HfMgN (F-43m), neutral N vacancy, N-rich
functional: ML-DFT (r2SCAN)
formation energy E_f: 3.88 eV

Ga2BeS4 (No. 82), neutral Be vacancy (VBe), Be-rich conditions
functional: ML-r2SCAN+rVV10
formation energy E_f: 4.94 eV

PuLi8S6 (No. 148), neutral Pu vacancy (VPu), Pu-rich conditions
functional: ML-r2SCAN+rVV10
formation energy E_f: 8.77 eV

Pt3Co2O8 (No. 12), neutral O vacancy (VO), O-rich conditions
functional: ML-DFT (r2SCAN)
formation energy E_f: 2.38 eV

Nb2B3 (Cmcm), neutral Nb vacancy, Nb-rich
functional: ML-DFT (r2SCAN)
formation energy E_f: 2.73 eV

Ga2MnGeN4 (No. 31), neutral N vacancy (VN), N-rich conditions
functional: ML-DFT (r2SCAN)
formation energy E_f: 3.09 eV

AlCuNiLa (No. 160), neutral Al vacancy (VAl), Al-rich conditions
functional: ML-DFT (r2SCAN)
formation energy E_f: 2.50 eV

ScAlFe (No. 70), neutral Fe vacancy (VFe), Fe-rich conditions
functional: ML-DFT (r2SCAN)
formation energy E_f: 1.38 eV

In2Ti5N4 (P-3m1), neutral Ti vacancy, Ti-rich
functional: ML-DFT (r2SCAN)
formation energy E_f: 2.91 eV

Cu2NiLa (No. 160), neutral Cu vacancy (VCu), Cu-rich conditions
functional: ML-DFT (r2SCAN)
formation energy E_f: 0.65 eV

Zn2AuHf (No. 139), neutral Zn vacancy (VZn), Zn-rich conditions
functional: ML-DFT (r2SCAN)
formation energy E_f: 0.76 eV

black sodalite (Al3Na4Si3O12), neutral Al vacancy (VAl), Al-rich conditions
functional: ML-DFT (r2SCAN)
formation energy E_f: 5.41 eV

Sc2Cu2Sr4O9 (No. 1), neutral O vacancy (VO), O-rich conditions
functional: ML-DFT (r2SCAN)
formation energy E_f: 2.30 eV

HfYP2 (No. 164), neutral P vacancy (VP), P-rich conditions
functional: ML-DFT (r2SCAN)
formation energy E_f: 3.98 eV

GaCr3 (No. 223), neutral Ga vacancy (VGa), Ga-rich conditions
functional: ML-DFT (r2SCAN)
formation energy E_f: 2.63 eV

GaCrNi2 (No. 225), neutral Ga vacancy (VGa), Ga-rich conditions
functional: ML-DFT (r2SCAN)
formation energy E_f: 2.54 eV

CaNaI3 (No. 70), neutral I vacancy (VI), I-rich conditions
functional: ML-r2SCAN+rVV10
formation energy E_f: 3.77 eV

WAlGdO6 (No. 33), neutral W vacancy (VW), W-rich conditions
functional: ML-DFT (r2SCAN)
formation energy E_f: 15.51 eV

Ag6IrO8S (No. 141), neutral Ag vacancy (VAg), Ag-rich conditions
functional: ML-DFT (r2SCAN)
formation energy E_f: 0.54 eV

NbTi3O4 (No. 221), neutral O vacancy (VO), O-rich conditions
functional: ML-DFT (r2SCAN)
formation energy E_f: 5.05 eV

TbKO2 (No. 14), neutral O vacancy (VO), O-rich conditions
functional: ML-DFT (r2SCAN)
formation energy E_f: 6.77 eV

Cu2BaAs2 (No. 143), neutral Ba vacancy (VBa), Ba-rich conditions
functional: ML-DFT (r2SCAN)
formation energy E_f: 4.07 eV

RhCu2Se4 (No. 10), neutral Se vacancy (VSe), Se-rich conditions
functional: ML-DFT (r2SCAN)
formation energy E_f: 1.42 eV

NbMnBa2S6 (No. 79), neutral S vacancy (VS), S-rich conditions
functional: ML-r2SCAN+rVV10
formation energy E_f: 0.59 eV